Surrogate-model predictions

When one H atom in an interstitial position as a nearest neighbour of the Cr_i defect in θ-Al2O3 is calculated with ML-HSE06, the binding energy (attraction positive) for Cr_i(0) + H_i(-1) → Cr_i–H_i(-1) is 0.52 eV. We ran ML-estimated HSE06 on interstitial Cl next to interstitial Cr in diamond cubic Si (space group Fd-3m) and found that its binding energy for E_F pinned at mid-gap is 0.43 eV.